{"compound": "Ra3LaO4", "space_group": "C2/m", "system": "(001)-oriented surface", "method": "ML-r2SCAN+rVV10", "electron work function [eV]": 2.73}
{"compound": "RhPd8Au2", "space_group": "C2/m", "system": "(11-1)-oriented surface", "method": "ML-r²SCAN", "electron work function [eV]": 4.91}
{"compound": "La2Al3Si4", "space_group": "Cmce", "system": "(021)-oriented surface", "method": "ML-r²SCAN", "electron work function [eV]": 3.80}
{"compound": "Ti3Mn4As5", "space_group": "P-3m1", "system": "(01-11)-oriented surface", "method": "ML-r²SCAN", "electron work function [eV]": 4.13}
{"compound": "NdAuZn2", "space_group": "Cmmm", "system": "(131)-oriented surface", "method": "ML-r²SCAN", "electron work function [eV]": 3.63}
{"compound": "Y3In6Sn2Pb", "space_group": "P21/m", "system": "(001)-oriented surface", "method": "ML-r²SCAN", "electron work function [eV]": 4.00}
{"compound": "full-Heusler Co2MnAs", "system": "(111)-oriented surface", "method": "ML-r²SCAN", "electron work function [eV]": 4.80}
{"compound": "HfGaFeSi4", "space_group": "Cmcm", "system": "(041)-oriented surface", "method": "ML-r²SCAN", "electron work function [eV]": 4.50}
{"compound": "Ca2Sn4Au5", "space_group": "Pmmm", "system": "(010) surface", "method": "ML-r²SCAN", "electron work function [eV]": 4.19}
{"compound": "Rh3PdAl4", "space_group": "R-3m", "system": "(01-12)-oriented surface", "method": "ML-r²SCAN", "electron work function [eV]": 4.61}
{"compound": "SrLa3Si4", "space_group": "Imm2", "system": "(100)-oriented surface", "method": "ML-r2SCAN+rVV10", "electron work function [eV]": 2.85}
{"compound": "SrMgSi", "space_group": "P63/mmc", "system": "(0001)-oriented surface", "method": "ML-r²SCAN", "electron work function [eV]": 1.67}
{"compound": "CaYPt", "space_group": "Pnma", "system": "(101)-oriented surface", "method": "ML-r²SCAN", "electron work function [eV]": 2.84}
{"compound": "InGa4Ge6Sb", "space_group": "P3m1", "system": "(01-15) surface", "method": "ML-r²SCAN", "electron work function [eV]": 4.56}
{"compound": "TcMo12Al3", "space_group": "Pmmm", "system": "(102)-oriented surface", "method": "ML-r²SCAN", "electron work function [eV]": 4.27}
{"compound": "Ac10N9H", "space_group": "P4/m", "system": "(210) surface", "method": "ML-r2SCAN+rVV10", "electron work function [eV]": 2.14}